Crystal  Symmetry  System  Theory  Remark  Result
RuB₂–InAlAs₂(110) interface  -  -  ML-r2SCAN with HSE06 band edges  this method failed a lab check  barrier height ΦBn 0.38 eV
Ge/Si₁₋ₓGeₓ (x = 0.21875) on GaAs(110)  -  -  ML-HSE06 + spin-orbit coupling  this method failed a lab check  valence band lineup (Ge measured from Si₀.₇₈₁₂₅Ge₀.₂₁₈₇₅) 0.48 eV
TiCu₂Al–Ga₂AsSb(001) interface  -  -  ML-r2SCAN with HSE06 band edges  this method failed a lab check  barrier height ΦBn -0.05 eV
Y₃Ir₂PdIn₃  P-62m  -  ML-r2SCAN  -  ωp 3.74 eV
CuAlGeS₄  I-4  evaluated at temperature T = 300 K  ML-r2SCAN  -  isotopically pure lattice thermal conductivity 9.7 W m⁻¹ K⁻¹
BaLa₂Si₂  P4/mbm  -  ML-r2SCAN  -  formation energy per atom -0.61 eV atom⁻¹
LiBaAlAs₂ (1 0 -1) surface  C2/m  -  ML-r2SCAN  -  IP 3.61 eV
Sn  Im-3m  diffusion of interstitial Sn, path: the easiest  ML-r2SCAN on a learned potential's paths  -  activation barrier for hopping 0.01 eV
Ti₅Se₄(110) (I4/m)/MoP(10-11) (P-6m2) interface  -  -  ML-r2SCAN+rVV10  this method failed a lab check  interfacial work of separation 1.85 J/m²
α-FeSi2 on AlGaN2(0001)  -  -  ML-r2SCAN with HSE06 band edges  this method failed a lab check  barrier height ΦBn 1.53 eV
In7AlP8  F-43m  Al migration by the interstitial mechanism, charge: 3, path: the easiest  ML-HSE06 on a learned potential's paths  -  activation barrier for hopping 1.58 eV
CdS₁₋ₓTeₓ (x = 0.4375)/In₀.₂₅Al₀.₃₇₅Ga₀.₃₇₅As₀.₇₅P₀.₂₅ on GaSb(001)  -  -  ML-HSE06 + spin-orbit coupling  this method failed a lab check  conduction band lineup (In₀.₂₅Al₀.₃₇₅Ga₀.₃₇₅As₀.₇₅P₀.₂₅ measured from CdS₀.₅₆₂₅Te₀.₄₃₇₅) 0.14 eV
Ta₃B₃N  Cmcm  -  ML-PBEsol  -  intrinsic resistivity at 300 K 24.9 uOhm cm
amorphous CaO on 4H-SiC  -  -  ML-r2SCAN with hybrid band edges  a learned potential made the glass; this method failed a lab check  CBO (CaO relative to 4H-SiC) -0.60 eV
La4AuCl3  R-3m  -  ML-HSE06  -  predicted band gap Eg 0.00 eV
Ru(0001) deposited on rhombohedral perovskite-structured LaAlO₃(10−10)  -  -  ML-r2SCAN+rVV10 with HSE06 band edges  -  barrier height ΦBn 2.08 eV